Approximate values from a learned model for possibly hypothetical materials (not calculations).

crystal & space group & case & theory & remark & result \\
\hline
TiC (titanium carbide) & No. 187 & (112̄8) facet & ML-DFT-r2SCAN & - & surface energy per unit area 2.49 J/m2 \\
Si₀.₈₁La₀.₁₄Al₀.₀₅O₁.₂₀₃N₀.₄₆₈ glass & - & - & ML-r2SCAN+rVV10 & a learned potential made the glass & formation energy -2.51 eV per atom \\
monolayer PtS2 on Mo(110) & - & - & ML-r2SCAN+rVV10 with HSE06 band edges & this method failed a lab check & Schottky barrier Φ_n 1.30 eV \\
amorphous In65Mo25Zn10 oxide & - & - & ML-r2SCAN+rVV10 & a learned potential made the glass & ρ 6.54 g cm⁻³ \\
MnGa₂Se₄ homobilayer & - & - & ML-r2SCAN+rVV10 & this method failed a lab check & ideal work of separation 0.268 J/m2 \\
MgTa₂O₅ (magnesium tantalum oxide) & No. 13 & Mg vacancy (V_Mg), at the allowed chemical potentials that minimize its formation energy & ML-r2SCAN with HSE06 band edges & further charges may be stable & midgap formation energy 0.23 eV \\
Ca₃Rh intermetallic & No. 63 & (131) facet & ML-DFT-r2SCAN & - & H adsorption energy (r2SCAN) -0.76 eV \\
LiGaTe₂ (lithium gallium telluride) & No. 122 & neutral Li vacancy (V_Li), Li-rich conditions & ML-DFT-r2SCAN & - & formation enthalpy 2.50 eV \\
As impurity in Al at T = 900 K & - & - & ML-DFT-r2SCAN & - & segregation free energy at grain boundaries (ΔF_seg) -0.46 eV \\
As7 Bi3 Ga6 Sr3 Te3 & No. 2 & - & ML-DFT-HSE06 & - & estimated band gap E_g 0.66 eV \\
Cd0.6875Mg0.3125Te/MgSe0.0625Te0.9375 on GaSb(001) & - & - & ML-HSE06 + SOC & this method failed a lab check & conduction band discontinuity ΔE_c (positive if higher in MgSe₀.₀₆₂₅Te₀.₉₃₇₅) 0.63 eV \\
MgCuGe (magnesium copper germanide) & No. 74 & (100) facet & ML-DFT-r2SCAN & - & WF 4.27 eV \\
Ca1 Ga1 Gd1 O7 Zn3 & No. 14 & - & ML-DFT-r2SCAN & - & modulus of rigidity (G) 45.9 GPa \\
hexagonal MoTe₂ (0001) on Nb₂O₅ (100) & - & - & ML-r2SCAN+rVV10 with HSE06 band edges & - & valence band discontinuity ΔE_v (positive if higher in MoTe₂) 3.32 eV \\
HgCdS (Hg fraction 0.4375)/GaAsP (P fraction 0.125) heterojunction, coherently strained to (001)-oriented In₀.₃₇₅Al₀.₆₂₅As & - & - & ML-HSE06 + SOC & this method failed a lab check & conduction band discontinuity ΔE_c (positive if higher in GaAs₀.₈₇₅P₀.₁₂₅) 0.78 eV \\
Ga2 N4 Si1 Zn1 & No. 121 & - & ML-r2SCAN+rVV10 & - & κ_L (avg., isotopically pure, 300 K, r2SCAN-BTE) 87 W/mK \\
Ge/InGaP (In fraction 0.875) heterojunction, coherently strained to (110)-oriented GaAs & - & - & ML-HSE06 + SOC & this method failed a lab check & conduction band discontinuity ΔE_c (positive if higher in In₀.₈₇₅Ga₀.₁₂₅P) 0.01 eV \\
Ga2Se5 & Pnn2 & (121) surface & ML-r2SCAN+rVV10 & - & ionization energy 5.69 eV \\
ZnTe/In0.5Al0.375Ga0.125As on InP(110) & - & - & ML-HSE06 + SOC & this method failed a lab check & conduction band discontinuity ΔE_c (positive if higher in In₀.₅Al₀.₃₇₅Ga₀.₁₂₅As) -1.02 eV \\
1L-GaS on a TiSe₂ electrode & - & - & ML-r2SCAN+rVV10 with HSE06 band edges & this method failed a lab check & Schottky barrier Φ_n 1.86 eV \\
Ag2Zn2SiO5 & C2 & - & ML-DFT-r2SCAN & - & modulus of rigidity (G) 23.8 GPa \\
SrNi₃In₂ intermetallic & No. 35 & - & ML-r2SCAN, quasi-harmonic to first order & - & average linear CTE at 300 K (r2SCAN) 14.0 ppm/K \\
As4 Cu3 O14 Pd1 & No. 2 & - & ML-r2SCAN+rVV10 & - & formation energy from the elements -1.11 eV per atom \\
Mo₂N (molybdenum nitride) & No. 227 & - & ML-DFT-r2SCAN & - & room-temperature resistivity 41.2 uOhm cm \\
interface between RuAl (110) and Ta₃N₅ (110) (pseudobrookite structure) & - & - & ML-r2SCAN+rVV10 with HSE06 band edges & - & Schottky barrier Φ_n 0.49 eV \\
Ca₆TiO₈ (calcium titanium oxide) & No. 225 & (100) facet & ML-r2SCAN+U & - & ionization energy 4.60 eV \\
La₂Y₃Ni₂ intermetallic & No. 33 & - & ML-DFT-r2SCAN & - & plasma energy ħω_p 1.62 eV \\
tetragonal BaTiO₃ (100) on IrP₃ (100) & - & - & ML-r2SCAN+rVV10 with HSE06 band edges & - & valence band discontinuity ΔE_v (positive if higher in BaTiO₃) -2.93 eV \\
Ag₃Ga intermetallic & No. 225 & - & ML-DFT-r2SCAN & - & bulk modulus B_0 102 GPa \\
amorphous Ti45Zr36Si19 oxide & - & - & ML-r2SCAN with HSE06's shift & a learned potential made the glass; this method failed a lab check & estimated Tauc-plot optical bandgap 4.31 eV \\
La₅In intermetallic & No. 65 & (111) facet & ML-DFT-r2SCAN & - & WF 2.95 eV \\
Ge2 Mg2 N6 Sr3 & No. 15 & neutral Ge vacancy (V_Ge), Ge-rich conditions & ML-DFT-r2SCAN & - & formation enthalpy 4.65 eV \\